Estimated by a model fitted to DFT

* AlN (aluminum nitride), complex formed by Ag substituting for Al and vanadium at an interstitial site: ML-predicted DFT-HSE06 (remark: shallow levels aren't counted) transition level above valence band (+2/+1) 1.16 eV
* monoclinic Ga2O3, complex of the Fe-on-Ga substitution and the P_Ga substitutional defect at nearest-neighbour separation: surrogate HSE06 (remark: shallow levels aren't counted) thermodynamic +2/+1 level above the valence band 2.85 eV